compound; symmetry; system; functional; lattice component of thermal diffusivity [mm²/s]
CaSi2O5; P-1; at 300 K; ML-r2SCAN; 3.03
TmCuW2O8; P1, No. 1; at 300 K; ML-r2SCAN; 0.81
Sr3As4Te4; Pmn2_1, No. 31; at 300 K; ML-r²SCAN+rVV10; 0.55
CeSeI; Pbca; at 300 K; ML-r²SCAN+rVV10; 0.86
Mn3PdO8; R-3m, No. 166; at 300 K; ML-r²SCAN+U+rVV10; 30.8
TeHfO4; I4_1md, No. 109; at 300 K; ML-r2SCAN; 2.02
CsSiHCl; P-3m1, No. 164; at 300 K; ML-r²SCAN+rVV10; 1.24
Al2Te4O11; C2/c, No. 15; at 300 K; ML-r2SCAN; 1.69
Nd4Si3Te12; R3c, No. 161; at 300 K; ML-r2SCAN; 0.289
C7H7LiO4; C222, No. 21; at 300 K; ML-r2SCAN; 0.76
Sc3BSe6; P31m, No. 157; at 300 K; ML-r²SCAN+rVV10; 1.78
K6MgO4; P6_3mc, No. 186; at 300 K; ML-r2SCAN; 0.93
Sr3AlS4F; Cc, No. 9; at 300 K; ML-r2SCAN; 0.61
C4H8O8V; Aea2, No. 41; at 300 K; ML-r²SCAN+U; 0.79
Sc2FeNiOsO7; P21/c; at 300 K; ML-r²SCAN+U; 1.57
Sc2AlHg4RhS10; P2_12_12, No. 18; at 300 K; ML-r2SCAN; 0.57
TlSmS2; R-3m, No. 166; at 300 K; ML-r²SCAN+rVV10; 1.31
RaSr3O4; P2_1, No. 4; at 300 K; ML-r²SCAN+U; 1.11
ordered Na0.125Li1.875O; R3m, No. 160; at 300 K; ML-r2SCAN; 1.28
LaMgAl3O7; Cmme, No. 67; at 300 K; ML-r2SCAN; 1.78
Ca5As6S2O26; P4_2/mnm, No. 136; at 300 K; ML-r2SCAN; 0.82
AgFeAl2S4; I-42m, No. 121; at 300 K; ML-r2SCAN; 2.16
FeHfTe; F-43m; at 300 K; ML-r²SCAN+rVV10; 10.5
Al4Sb2Te2Se; Cmc21; at 300 K; ML-r²SCAN+rVV10; 7.4
BaNa6SrAs4; R3m, No. 160; at 300 K; ML-r²SCAN+rVV10; 0.70
BaCu2V2O8; R-3, No. 148; at 300 K; ML-r2SCAN; 1.00
RbGa3BSe6; I4/mcm, No. 140; at 300 K; ML-r²SCAN+rVV10; 0.72
Cs3Sr2ThSe6; Pbcm, No. 57; at 300 K; ML-r²SCAN+rVV10; 0.90
Ba2TaN3; C2/c, No. 15; at 300 K; ML-r2SCAN; 1.04
Lu3AlO6; Cmc21; at 300 K; ML-r2SCAN; 2.04
Mg2Te3O8; C2/c, No. 15; at 300 K; ML-r²SCAN+U; 1.33
MgMoO4; C2/c, No. 15; at 300 K; ML-r²SCAN+rVV10; 1.79